Surrogate-model predictions

Compound & Symmetry & Case & Method & Remark & Result \\
\hline
rutile GeO2 & P42/mnm & Sr_Ge-Na_i pair & ML-estimated HSE06 & - & binding energy evaluated at mid-gap 1.08 eV \\
monoclinic ZrO2 & - & Ga_O-W_Zr complex & ML-estimated HSE06 & - & energy released by the reaction Ga_O(-1) + W_Zr(+1) → Ga_O–W_Zr(0) 1.65 eV \\
CuAu-I ordered InGaAs2 & - & substitutional cadmium on the gallium sublattice next to a Mn_Ga substitution, an ordered alloy & ML-estimated HSE06 & - & binding energy (positive if they attract) (between neutral defects) 0.08 eV \\
β-Ga2O3 & - & nearest-neighbor pair of strontium in place of one gallium atom and substitutional boron on the gallium sublattice & ML-predicted HSE06 & - & pair binding energy (B_Ga(0) + Sr_Ga(0) → B_Ga–Sr_Ga(0)) 1.06 eV \\
AlN & P63mc & vacancy-mediated S diffusion, wurtzite, on N's site, paired with a vacancy of N, charge -2 & ML-estimated r2SCAN & - & rate-limiting migration barrier 5.04 eV \\
α-Ge & - & C_Ge-Fe_i pair & ML-HSE06 & shallow levels aren't counted & ε(+1/0) above the valence band maximum 0.47 eV \\
diamond cubic Si & Fd-3m & first-neighbour pair formed by Pd occupying one Si site and Pd substituting for Si & estimated HSE06 & shallow levels aren't counted & energy of the +2/+1 transition above the valence band top 0.05 eV \\
Sc2O3 & - & interstitial N, q = -1, bixbyite & ML-predicted HSE06 & - & migration barrier 1.61 eV \\
hafnon, HfSiO4 & - & 1NN complex of Y at a site normally held by Si with substitutional P on the Si site & ML-HSE06 & shallow levels aren't counted & transition level for +2/+1 relative to the VBM 0.38 eV \\
bixbyite In2O3 & - & Mo atom at an interstitial site, q = +2 & ML-r2SCAN & - & long-range migration barrier 1.64 eV \\
SnO & P4/nmm & Sb migration by the interstitial mechanism, tetragonal, charge +1 & surrogate r2SCAN & - & migration barrier 0.74 eV \\
tetragonal SrTiO3 & I4/mcm & P_Sr-Cl_i pair & surrogate HSE06 & shallow levels aren't counted & transition level above valence band (+4/+3) 1.56 eV \\
zinc-blende SiGe & F-43m & substitutional P on the Ge site in the first coordination shell of one O atom in place of a host Si atom, an ordered alloy & estimated HSE06 & - & binding energy of the complex formed via O_Si(-1) + P_Ge(+1) → O_Si–P_Ge(0) 1.29 eV \\
wurtzite BeO & - & S interstitial [+2] & ML-estimated r2SCAN & - & migration enthalpy 1.85 eV \\
zinc-blende InP & F-43m & Sn at a site normally held by In immediately neighbouring the As-on-In substitution & surrogate HSE06 & - & binding energy when E_F lies at mid-gap -0.1 eV \\
monoclinic HfO2 & - & Cd_Hf substitutional defect as a nearest neighbour of the Al-on-Hf substitution & estimated HSE06 & shallow levels aren't counted & transition level above valence band (-1/-3) 1.78 eV \\
crystalline InGaZnO4, with Ga and Zn ordered in rows & - & Li in place of one Ga atom next to P on the Zn site & surrogate HSE06 & - & fixed-charge binding energy (q = +2) 1.49 eV \\
3C-SiC & - & single Ru atom replacing C with the Be_i defect as its nearest neighbour & ML-predicted HSE06 & shallow levels aren't counted & thermodynamic charge transition level (+1/0) from the valence band 1.98 eV \\
Hf0.5Zr0.5O2 in hafnia's polar orthorhombic form, with Hf and Zr in alternate (001) planes & - & germanium atom occupying a zirconium site next to a La_Zr substitution & surrogate HSE06 & shallow levels aren't counted & location of ε(0/-1) above the valence band edge 1.01 eV \\
GaN & P63mc & migration of interstitial F, wurtzite, charge +1 & surrogate r2SCAN & - & kinetic barrier to long-range diffusion 1.71 eV \\
ZnTe & F-43m & interstitial Ta diffusion, zinc-blende, charge +3 & ML-r2SCAN & - & migration energy 1.26 eV \\
orthorhombic Si2N2O & - & single Cu interstitial with a single O vacancy as its nearest neighbour & estimated HSE06 & shallow levels aren't counted & transition level above valence band (-1/-2) 6.53 eV \\
quartz (SiO2) & P3221 & Sr substituting for Si beside Mg at a Si site & ML-HSE06 & - & binding energy of the pair in charge state 0 4.14 eV \\
cuprite (Cu2O) & - & C at a site normally held by Cu with O on the Cu sublattice as its nearest neighbour & ML-estimated HSE06 & - & binding energy (positive if they attract) (between neutral defects) 1.77 eV \\
rutile SnO2 & P42/mnm & Si substituting for Sn next to Y in place of one Sn atom & surrogate HSE06 & - & binding energy with the Fermi level at the valence band's top 0.69 eV \\
zinc-blende CdTe & - & mobile interstitial Cl, q = +3 & surrogate HSE06 & - & long-range migration barrier 1.01 eV \\
rock-salt MgO & - & P_Mg substitution beside a gallium atom occupying a magnesium site & ML-predicted HSE06 & - & binding energy associated with Ga_Mg(0) + P_Mg(-1) → Ga_Mg–P_Mg(-1) 1.57 eV \\
GaAs & F-43m & vacancy-mediated C diffusion, zinc-blende, on As's site, paired with a vacancy of As, charge -2 & ML-estimated HSE06 & - & migration energy 2.61 eV \\
ZnS & F-43m & interstitial Ru atoms [+4], zinc-blende & surrogate r2SCAN & - & migration barrier 1.43 eV \\
α-Al2O3 & - & C at a site normally held by O with an extra N atom between lattice sites as its nearest neighbour & estimated HSE06 & - & stabilization energy of the pair in C_O(+2) + N_i(+1) → C_O–N_i(+3) 3.75 eV \\
WS2 & P63/mmc & interstitial Sb atoms with charge +1, bulk 2H & ML-predicted r2SCAN & - & migration barrier 1.01 eV \\
BN & - & Al atom at an interstitial site in the -1 charge state, hexagonal & ML-HSE06 & - & migration barrier 0.48 eV \\